# Machine-learning estimates for known or invented materials (not calculations)

ML-r²SCAN+rVV10 with HSE06 band edges predicts that Pt(001) in contact with Ca-terminated CaZrO3(010) has an Ec − EF at the interface of 2.54 eV.
an ML model of a dielectric-dependent hybrid + spin-orbit coupling predicts that the junction between β-(AlxGa1−x)2O3 (x = 0.25) and β-AlInxGa1−xO3 (x = 0.5) on a (010) β-Ga2O3 substrate (remark: this method failed a lab check) has a ΔEv (first layer relative to the second layer) of 0.12 eV.
ML-r²SCAN+rVV10 gives amorphous germanium-tellurium-selenium (55 at.% Ge, 13 at.% Te and 32 at.% Se) (remark: a learned potential made the glass) a formation energy per atom (E_form) of -0.03 eV per atom.
an ML model of a dielectric-dependent hybrid + spin-orbit coupling predicts that the junction between β-Al0.25In0.25Ga1.5O3 and β-AlGaO3 on a (010) β-Al1.25Ga0.75O3 substrate (remark: this method failed a lab check) has a ΔEv (first layer relative to the second layer) of 0.09 eV.
ML-r²SCAN+rVV10 with HSE06 band edges predicts that 1L MoS2/Ti(11-20) (remark: this method failed a lab check) has an Ec − EF at the interface of 1.14 eV.
ML-r²SCAN predicts that the (101) surface of DyZn4Al8 in I4/mmm has a surface energy σ of 0.89 J m-2.
ML-DD-RSH-CAM predicts that N on S's site in LiInGaAsS2 in Imm2 (remark: further charges may be stable) has an acceptor ionization energy (-/0) of 0.54 eV.
ML-r²SCAN+rVV10 gives the potassium lutetium bismuth sulfide K3Lu2BiS6 in C2/m an E_form of -1.76 eV per atom.
ML-HSE06 predicts that Fe5Sb3O15 in C2/c has an estimated VBM–CBM gap of 3.19 eV.
ML-r²SCAN gives KSi2Pd4 in C222_1 an estimated VBM–CBM gap of 0.00 eV.
ML-r²SCAN gives a (110) slab of Ta-W-Mo compound TaWMo in I4mm a work function Φ of 4.69 eV.
ML-r²SCAN predicts that a (210) slab of bismuth tin oxide Bi2SnO5 in Pnma has a VBM depth below vacuum of 5.78 eV.